At the ML-r²SCAN level, Nb2Ru3Mo2 (R-3m) shows a rigidity modulus of 93 GPa.
At the ML-r²SCAN+rVV10 level, monoclinic thallium magnesium bromide Tl2MgBr8 (C2/m, No. 12) shows a rigidity modulus of 6 GPa.